- triclinic C6Li12MnO14P2 (space group P-1, no. 2): ML-HSE06 electronic polarisability 29.4 Å³ per formula unit
- BaMn(GaO3)2 (space group R-3), at 300 K: ML-r²SCAN+U median speed (heat carriers) 3.15 km/s
- tetragonal Rh3Se (space group I-42m, no. 121): ML-r2SCAN interband ε2 (1.25 eV) 52.4
- PuBr2F2 (space group Cmmm): ML-r²SCAN+rVV10 shifted to the HSE06 gap onset of direct absorption at 10 per μm 2.45 eV